Compound; Space group; Case; Method; Remark; Result
MnPt2S6; P-31m; -; ML-DFT-r2SCAN; -; incompressibility 34 GPa
C4Li5N3S; P-1; -; ML-DFT-HSE06; -; predicted E_g 4.4 eV
SbScS3; R3c; -; ML-DFT-r2SCAN; -; static dielectric constant ε_0 39
CoCd3; Pm-3m; -; ML-DFT-r2SCAN; -; incompressibility 78 GPa
Ca2V2Cu2P2O11; P-1; -; ML-r2SCAN+U and HSE06; -; ion-clamped dielectric constant 3.5
Y2NiRhB2N2; P-4m2; -; ML-DFT-r2SCAN; -; plasma energy ħω_p 4.2 eV
I41/amd TiO2(101)/Fm-3m SrO(100) interface; -; -; ML-r2SCAN+rVV10; this method failed a lab check; work per unit area to separate the interface into two free surfaces 0.7 J m⁻²
K2Pd3S4; Fddd; -; ML-DFT-r2SCAN; -; average electron effective mass 1.2 m_0
Bi2ZnPtS6; P21/c; S vacancy, in the growth that favours it most; ML-r2SCAN with HSE06 band edges; further charges may be stable; defect formation energy E^f for a mid-gap Fermi level 0.9 eV
Pbca PdS2(001) on top of P4/nmm WO3(001); -; -; ML-r2SCAN+rVV10 with HSE06 band edges; -; valence band offset E_v(PdS2) − E_v(WO3) 1.8 eV
Y3AlZn3Ge2; P-62m; -; ML-DFT-r2SCAN; -; plasma energy ħω_p 2.4 eV
Se2PdOs(110) slab; Fm-3m; -; ML-DFT-r2SCAN; -; energy of hydrogen adsorption with the regularized-restored SCAN (r²SCAN) functional -0.4 eV
TiTaN2(110) slab; P4/mmm; -; ML-r2SCAN+rVV10; -; surface energy σ 1.7 J m⁻²
ScRu/diamond(110) interface; -; -; ML-r2SCAN with HSE06 band edges; this method failed a lab check; electron barrier height 4.3 eV
ScSb/AlGaN2(10-10) interface; -; -; ML-DFT-r2SCAN; -; areal energy density of the interface 0.5 J m⁻²
Nb3W; P4/nmm; (118) surface; ML-DFT-r2SCAN; -; E_vac − E_F 3.9 eV
a-Y0.95La0.05Ox; -; -; ML-r2SCAN with HSE06's shift; "a learned potential made the glass; this method failed a lab check"; predicted Tauc-plot optical bandgap 5.2 eV
I-42d CuPN2(101) on top of Fm-3m NaF(100); -; -; ML-r2SCAN+rVV10 with HSE06 band edges; -; valence band offset E_v(CuPN2) − E_v(NaF) 3.1 eV
Al13AsP10S3; P3; C substitutional on P (C_P); an ML model of the study of a defect (r2SCAN+rVV10, against HSE06's band edges, with one trapped carrier's self-interaction removed); further charges may be stable; formation energy of the defect with the Fermi level at mid-gap, under growth conditions that favour it 1.0 eV
a-Si-Ga-Te (40 at.% Ga and 20 at.% Te, balance Si); -; -; ML-r2SCAN+rVV10; a learned potential made the glass; E-modulus 71 GPa
Cs2Pr3Nd3Sb10; P6/mmm; (0001) surface; ML-r2SCAN+rVV10; -; E_vac − E_F 1.6 eV
SnCu2Si; R-3m; -; ML-DFT-HSE06; -; predicted E_g 0.0 eV
IrPd3Se3S3; P-1; -; ML-r2SCAN+rVV10; -; enthalpy of formation -0.3 eV per atom
crystalline Zn3Ru on amorphous HfSiO4; -; -; ML-DFT-r2SCAN; "a learned potential made the glass; this method failed a lab check"; effective workfunction Φ_eff 4.4 eV
Y2CuIn; P4/mmm; -; ML-DFT-r2SCAN; -; G-modulus 34 GPa
Pm-3m CoGa(110) contact to R-3 BaSnF6(11-20); -; -; ML-r2SCAN+rVV10 with HSE06 band edges; this method failed a lab check; electron barrier height 1.3 eV
Fe3NiRh12; P4/mmm; -; ML-DFT-r2SCAN; -; plasma energy ħω_p 4.7 eV
interface between crystalline W3ZrC4 and a-Al2O3, interfacial oxygen 7 nm⁻²; -; -; ML-DFT-r2SCAN; a learned potential made the glass; work of adhesion W_ad for rigid separation 1.8 J m⁻²
amorphous Ti55Bi23Te22 oxide; -; -; ML-r2SCAN+rVV10; a learned potential made the glass; formation energy -2.4 eV per atom
K0.5Ag0.5Nb0.5Sb0.5O3/KTaxNb1−xO3 (x = 0.75), pseudomorphic on Sr0.5Ca0.5GeO3(001); -; -; an ML model of a dielectric-dependent hybrid + SOC; this method failed a lab check; conduction band offset E_c(KTa0.75Nb0.25O3) − E_c(K0.5Ag0.5Nb0.5Sb0.5O3) -0.9 eV
HgMoSe4; Cmm2; Mo self-interstitial (Mo_i), at the chemical potential limit most favorable to the defect; ML-r2SCAN+rVV10 with HSE06 band edges; further charges may be stable; defect formation energy E^f for a mid-gap Fermi level 3.1 eV
ClSe; Pnnm; -; ML-DFT-HSE06; -; predicted E_g 2.7 eV